Ti2Fe4PtIr (space group I4mm, no. 107) was studied in ML-r2SCAN, where its spin polarization of the current equals 20 %.